These calculated values have been blurred a little, so none is exact

wurtzite aluminum nitride, N monovacancy neighboring an O-on-N substitution (V<sub>N</sub>–O<sub>N</sub>)
functional: approximate HSE
(-/0) thermodynamic transition level above the valence band edge: 4.89 eV

wurtzite gallium nitride, Sc-on-Ga substitution neighboring a P-on-N substitution (Sc<sub>Ga</sub>–P<sub>N</sub>)
functional: approximate HSE
(0/+) thermodynamic transition level above the valence band edge: 0.12 eV

bromellite (beryllium oxide), Be monovacancy neighboring a Be monovacancy (V<sub>Be</sub>–V<sub>Be</sub>)
functional: approximate HSE
remark: v_Be–v_Be(+2) can rearrange into a lower defect; v_Be–v_Be(+1) can rearrange into a lower defect; the host may rearrange around v_Be–v_Be(+1); v_Be–v_Be can rearrange into a lower defect
(+/2+) thermodynamic transition level above the valence band edge: -0.08 eV

monoclinic HfO2 (P21/c), C on O's site next to Mg on Hf's site
functional: approximate HSE
(0/+) thermodynamic transition level above the valence band edge: 3.28 eV

diamond cubic silicon, Fe interstitial neighboring a substitutional Zn atom (Fe<sub>i</sub>–Zn<sub>Si</sub>)
functional: approximate HSE
remark: at or just beyond a band edge in HSE06
(0/+) thermodynamic transition level above the valence band edge: -0.06 eV

monoclinic ZrO2 (P21/c), F on O's site next to a vacancy of O
functional: approximate HSE
(-/0) thermodynamic transition level above the valence band edge: 4.46 eV

beta-gallium oxide (#12), S-on-O substitution neighboring an In-on-Ga substitution (S<sub>O</sub>–In<sub>Ga</sub>)
functional: approximate HSE
(0/2+) thermodynamic transition level above the valence band edge: 1.48 eV

tetragonal SrTiO3 (I4/mcm), Mg on Ti's site next to Sc on Ti's site
functional: approximate HSE
remark: sensitive to the host's soft mode; the perfect host can distort, which the reference lacks; Mg_Ti–Sc_Ti(0) has rearranged away from the named sites; the host may rearrange around Mg_Ti–Sc_Ti(0); Mg_Ti–Sc_Ti(-1) has rearranged away from the named sites; the host may rearrange around Mg_Ti–Sc_Ti(-1)
(-/0) thermodynamic transition level above the valence band edge: -0.15 eV

bixbyite yttrium oxide, Si-on-Y substitution neighboring a N-on-O substitution (Si<sub>Y</sub>–N<sub>O</sub>)
functional: approximate HSE
(3+/4+) thermodynamic transition level above the valence band edge: 1.57 eV

B1 magnesium oxide, B-on-Mg substitution (B<sub>Mg</sub>)
functional: approximate HSE
(0/+) thermodynamic transition level above the valence band edge: 5.77 eV

ordered Hf<sub>0.5</sub>Zr<sub>0.5</sub>O<sub>2</sub> (#7), O monovacancy neighboring an Al-on-Hf substitution (V<sub>O</sub>–Al<sub>Hf</sub>), chemically ordered alloy
functional: approximate HSE
(+/2+) thermodynamic transition level above the valence band edge: 0.6 eV

α-quartz germanium dioxide (#152), Al-on-Ge substitution (Al<sub>Ge</sub>)
functional: approximate HSE
(-/0) thermodynamic transition level above the valence band edge: 1.45 eV

β-silicon nitride (#176), Hf-on-Si substitution neighboring an Al-on-Si substitution (Hf<sub>Si</sub>–Al<sub>Si</sub>)
functional: approximate HSE
(-/0) thermodynamic transition level above the valence band edge: 1.01 eV

A-lanthanum oxide, H interstitial (H<sub>i</sub>)
functional: approximate HSE
(-/+) thermodynamic transition level above the valence band edge: 3.43 eV

zinc-blende Si<sub>0.5</sub>Ge<sub>0.5</sub> (#216), Si monovacancy neighboring a B-on-Si substitution (V<sub>Si</sub>–B<sub>Si</sub>), chemically ordered alloy
functional: approximate HSE
remark: B_Si–v_Si(+1) can rearrange into a lower defect; B_Si–v_Si can rearrange into a lower defect
(0/+) thermodynamic transition level above the valence band edge: 0.69 eV

rutile SnO2 (P42/mnm), O vacancy
functional: approximate HSE
(+/2+) thermodynamic transition level above the valence band edge: 1.98 eV